Estimated by a model fitted to DFT

Compound, Theory, Remark, Ideal work of separation [J/m2]
Im-3m Nb(110) on P3221 CaIr2P2(10-10), ML-r²SCAN+rVV10, this method failed a lab check: work of separation, 2.81
GeF2(100) [P2_12_12_1] covered by TiAl3(112) [I4/mmm], ML-r²SCAN+rVV10, this method failed a lab check: work of separation, 1.29
VN(100) [Fm-3m] covered by ScPd3(110) [Pm-3m], ML-r²SCAN+rVV10, -, 2.35
Pm-3m FeNi3(111) on Pnma Ru4Si3(010), ML-r²SCAN+rVV10, -, 4.35
SrPd5(10-10) [P6/mmm] covered by Zr(0001) [P6_3/mmc], ML-r²SCAN+rVV10, -, 4.83
KH(100) [Fm-3m] covered by ZnGa2O4(100) [Fd-3m], ML-r²SCAN+rVV10, -, 1.29
LaCuO3(01-12) [R-3c] covered by WC(10-11) [P-6m2], ML-r²SCAN+rVV10, -, 5.68
LuNbO4(110) [C2/c] covered by Nb(100) [Im-3m], ML-r²SCAN+rVV10, this method failed a lab check: work of separation, 1.7
film of La(111) on Sr-terminated SrSnO3(010) (orthorhombic perovskite type), ML-r²SCAN+rVV10, this method failed a lab check: a work of adhesion's change between two substrates, 1.44
Ge(111) [Fd-3m] covered by Ba3SnO(111) [Pm-3m], ML-r²SCAN+rVV10, this method failed a lab check: work of separation, 1.98
P213 RhSi(110) on Fm-3m NaI(100), ML-r²SCAN+rVV10, this method failed a lab check: work of separation, 0.34
Ni3B(010) [Pnma] covered by YPd3(111) [Pm-3m], ML-r²SCAN+rVV10, -, 3.76
P-3m1 Sb2Te(0001) on R-3m Ca2AsI(0001), ML-r²SCAN+rVV10, this method failed a lab check: work of separation, 0.18
film of Cu3Au(111) on Zr-terminated SrZrO3(101) (orthorhombic perovskite type), ML-r²SCAN+rVV10, this method failed a lab check: a work of adhesion's change between two substrates, 1.05
AlGaAs2(100) [P-4m2] [zincblende (110)] covered by Cu3Ge(100) [Pmmn], ML-r²SCAN+rVV10, this method failed a lab check: work of separation, 1.25
C(100) [Fd-3m] covered by Ta2Ni(101) [I4/mcm], ML-r²SCAN+rVV10, this method failed a lab check: work of separation, 4.73
CuSe2(001) [Pnnm] covered by Mo3Si(100) [Pm-3n], ML-r²SCAN+rVV10, -, 3.2
film of Os(0001) on Li2O(111) (antifluorite type), ML-r²SCAN+rVV10, this method failed a lab check: a work of adhesion's change between two substrates, 0.84
Bi12GeO20(110) [I23] covered by Ti5Se4(110) [I4/m], ML-r²SCAN+rVV10, this method failed a lab check: work of separation, 1.24
P-6m2 WN(0001) on I4/mcm Ta2Si(101), ML-r²SCAN+rVV10, -, 6.15
PtP2(100) [Pa-3] covered by Sr3As4(110) [Fdd2], ML-r²SCAN+rVV10, -, 1.28
Fd-3m C(111) on Pnma SrCaGe(100), ML-r²SCAN+rVV10, -, 1.79
Ca2V2O7(101) [P-1] covered by HfO2(100) [Pca2_1], ML-r²SCAN+rVV10, -, 1.17
BaMg2P2(0001) [P-3m1] covered by AlP(111)A [F-43m], ML-r²SCAN+rVV10, -, 1.27